# Output of a DFT surrogate (not first-principles results)

Calculations on tetragonal In5OZn4 [P4/mmm] with ML-DFT-r2SCAN yield an interband ε2 (5 eV) of 2.12. With ML-DFT-r2SCAN, we obtain for orthorhombic La3Sc2Nb3Cu18Ni2 [Immm] an interband ε2 (5 eV) of 7.15. With ML-DFT-r2SCAN, we obtain for monoclinic Ir5MnRh6 [C2/m] an interband ε2 (5 eV) of 5.43. Calculations on orthorhombic Sc2Ga3Sb3 [Pmmm] with ML-DFT-r2SCAN yield an interband ε2 (5 eV) of 7.33. With ML-DFT-r2SCAN, we obtain for monoclinic Ca4Zn9Ga8Ni3 [Cm] an interband ε2 (5 eV) of 6.07. Calculations on triclinic Sc12Al3Zn5GaNi [P1] with ML-DFT-r2SCAN yield an interband ε2 (5 eV) of 7.69. Calculations on hexagonal CNb2SeB8 [P6/mmm] with ML-DFT-r2SCAN yield an interband ε2 (5 eV) of 8.7. Calculations on tetragonal TiRu4Si5 [P4/mmm] with ML-DFT-r2SCAN yield an interband ε2 (5 eV) of 9.7. With ML-DFT-r2SCAN, we obtain for tetragonal La3Al4Ge5B3Pd6 [I4mm] an interband ε2 (5 eV) of 8.7. With ML-DFT-r2SCAN, we obtain for cubic Sc6Zn2CSe [Fm-3m] an interband ε2 (5 eV) of 7.34. Calculations on SrCaP [I4/mmm] with ML-r²SCAN+rVV10 yield an interband ε2 (5 eV) of 7.33. With ML-DFT-r2SCAN, we obtain for RhPdCuBi [F-43m] an interband ε2 (5 eV) of 8.45. With ML-DFT-r2SCAN, we obtain for monoclinic CaAg2Cu2 [P2_1/m] an interband ε2 (5 eV) of 3.96. Calculations on triclinic LaZn9Ga3Ag6 [P-1] with ML-DFT-r2SCAN yield an interband ε2 (5 eV) of 4.06. Calculations on rhombohedral Mn2GeTaSe6 [R-3m] with ML-r²SCAN+rVV10 yield an interband ε2 (5 eV) of 8.22. Calculations on Mo2RuSi2 [Pnnm] with ML-DFT-r2SCAN yield an interband ε2 (5 eV) of 11.3. With ML-r²SCAN+rVV10, we obtain for orthorhombic Ca3Sc3Bi4As [Pmmm] an interband ε2 (5 eV) of 7.45. Calculations on Ca3LaTi4 [P4/mmm] with ML-DFT-r2SCAN yield an interband ε2 (5 eV) of 3.72. Calculations on cubic PtZr2 [Fm-3m] with ML-DFT-r2SCAN yield an interband ε2 (5 eV) of 12.5. With ML-DFT-r2SCAN, we obtain for monoclinic Mg8Zn2Ga [C2/m] an interband ε2 (5 eV) of 1.12. Calculations on Y2MgAs2Te [P4/nmm] with ML-DFT-r2SCAN yield an interband ε2 (5 eV) of 10.2. With ML-DFT-r2SCAN, we obtain for tetragonal Sr7Ca7Fe4Ag6 [P4mm] an interband ε2 (5 eV) of 2.59. Calculations on Cu2Pd2In [Immm] with ML-DFT-r2SCAN yield an interband ε2 (5 eV) of 5.93. Calculations on monoclinic Sr2LaGa2Sb4 [C2/m] with ML-r²SCAN+rVV10 yield an interband ε2 (5 eV) of 8.10.